Within ML-r2SCAN meta-GGA, Sc₃InN₄ (I4/mmm) is found to have a bulk elastic modulus of 204 GPa.
Sc₃AgC (R3̄c) was studied in ML-r2SCAN meta-GGA, where its r2SCAN plasma frequency equals 2.13 eV.
a GaSb/HgS₀.₃₁₂₅Se₀.₆₈₇₅ heterostructure, strained to Hg₀.₆₈₇₅Cd₀.₃₁₂₅Se (001) was studied in ML-HSE06+SOC (remark: this method failed a lab check), where its barrier height for electrons going from GaSb to HgS₀.₃₁₂₅Se₀.₆₈₇₅ equals -1.20 eV.
BaCa₂Bi₂ (P3̄m1) was studied in ML-r2SCAN and r2SCAN+rVV10, where its static dielectric constant κ equals 13.7.
glassy Ag₁₈In₁₆Te₆₆ was studied in ML-r2SCAN with HSE06's shift (remark: a learned potential made the glass; this method failed a lab check), where its predicted Tauc band gap equals 0.50 eV.
Within an ML model of a dielectric-dependent hybrid+SOC, a β-In₀.₂₅Ga₁.₇₅O₃/β-Al₀.₇₅Ga₁.₂₅O₃ heterostructure, strained to β-AlGaO₃ (2̄01) (remark: this method failed a lab check) is found to have a barrier height for electrons going from β-In₀.₂₅Ga₁.₇₅O₃ to β-Al₀.₇₅Ga₁.₂₅O₃ of 0.73 eV.
Dilute-limit Ge incorporation in Ni (P4₁32) was studied in ML-r2SCAN meta-GGA, where its impurity solution energy relative to its pure element equals -0.78 eV.
Within ML-r2SCAN+rVV10, Fd-3m C(100) on Pmn21 Ag3AsS4(110) (remark: this method failed a lab check) is found to have a separation work of 1.71 J/m².